Machine-learning estimates, not calculations

Q: What does surrogate r2SCAN+rVV10 give for Be(0001) on TiSi2(010) (C49 structure) (remark: this method has passed no lab check, and failed one on pairs that react)?
A: The work of separation is 2.63 J m⁻².

Task: estimate the surrogate r2SCAN+rVV10 result for R-3m Bi(01-12) on I4₁/amd WB(001).
Answer: work of separation 1.63 J m⁻²

Q: What does surrogate r2SCAN+rVV10 give for P4/mbm Nb3B2(100) on Pm-3m SrMg(111)?
A: The work of separation is 2.5 J m⁻².

Q: What does surrogate r2SCAN+rVV10 give for Pm-3m MgAu(111) on I-42d CuInS₂(110) (remark: this method failed a lab check: work of separation)?
A: The work of separation is 1.31 J m⁻².

Q: What does surrogate r2SCAN+rVV10 give for P6/mmm VB₂(10-12) on I-42d CuAlTe₂(001) (remark: this method failed a lab check: work of separation)?
A: The work of separation is 2.32 J m⁻².

Q: What does surrogate r2SCAN+rVV10 give for P4₂/mnm TaO₂(100) on C2/c Ba₂ZnO₃(001) (remark: this method failed a lab check: work of separation)?
A: The work of separation is 1.81 J m⁻².

Task: estimate the surrogate r2SCAN+rVV10 result for Fm-3m ScSb(100) on P6₃/mmc YCuO₂(11-20) (remark: this method failed a lab check: work of separation).
Answer: work of separation 1.08 J m⁻²

Task: estimate the surrogate r2SCAN+rVV10 result for Fd-3m LaMg₂(110) on Im-3m V(100).
Answer: work of separation 2.54 J m⁻²

Task: estimate the surrogate r2SCAN+rVV10 result for Fd-3m ScNi2(100) on I-42m Zr3GeO8(001) (remark: this method failed a lab check: work of separation).
Answer: work of separation 3.23 J m⁻²

Task: estimate the surrogate r2SCAN+rVV10 result for Pm-3m VRh₃(110) on Fm-3m Pd(110).
Answer: work of separation 5.5 J m⁻²

Q: What does surrogate r2SCAN+rVV10 give for I4₁md TaP(103) on P-6m2 WC(10-11)?
A: The work of separation is 3.5 J m⁻².

Q: What does surrogate r2SCAN+rVV10 give for F-43m HfPdSn(110) on P6₃mc BeO(10-10)?
A: The work of separation is 1.25 J m⁻².

Q: What does surrogate r2SCAN+rVV10 give for the AgMg(110)–HfSi(111) interface (remark: this method has passed no lab check, and failed one on pairs that react)?
A: The work of separation is 2.12 J m⁻².

Task: estimate the surrogate r2SCAN+rVV10 result for F-43m GaAs(110) on P-4m2 Ga₂AsP(112) [zincblende (110)].
Answer: work of separation 1.83 J m⁻²

Q: What does surrogate r2SCAN+rVV10 give for Pnma TiB(210) on P63/mmc Lu(10-10)?
A: The work of separation is 3 J m⁻².

Task: estimate the surrogate r2SCAN+rVV10 result for I4₁/amd ThCl₄(001) on Pnma PbBi₂S₄(001).
Answer: work of separation 0.39 J m⁻²

Task: estimate the surrogate r2SCAN+rVV10 result for I4/mmm TiGa₃(101) on I4/mcm Mo₅Si₃(110).
Answer: work of separation 3.71 J m⁻²

Task: estimate the surrogate r2SCAN+rVV10 result for Pnma NiSi(001) on P6₃/mmc Ti₂InN(10-10).
Answer: work of separation 2.18 J m⁻²

Task: estimate the surrogate r2SCAN+rVV10 result for Pnnm Ti2Se(010) on Fm-3m TiN(100).
Answer: work of separation 1.92 J m⁻²

Q: What does surrogate r2SCAN+rVV10 give for Pm-3m NdZn(111) on Im-3m W(100)?
A: The work of separation is 3.68 J m⁻².

Task: estimate the surrogate r2SCAN+rVV10 result for Pm-3m YbPd(111) on P4₂/mnm TaO₂(100).
Answer: work of separation 1.88 J m⁻²

Task: estimate the surrogate r2SCAN+rVV10 result for Fm-3m Ac(110) on P-4m2 AlInAs2(112) [zincblende (110)] (remark: this method failed a lab check: work of separation).
Answer: work of separation 1.94 J m⁻²

Task: estimate the surrogate r2SCAN+rVV10 result for C2 Ni₅Ge₃(100) on P-4m2 HgCdTe₂(001) [zincblende (100)] (remark: this method failed a lab check: work of separation).
Answer: work of separation 1.58 J m⁻²

Task: estimate the surrogate r2SCAN+rVV10 result for P6₃/mmc ZrNi₃(0001) on Pm-3m VIr₃(111).
Answer: work of separation 5.69 J m⁻²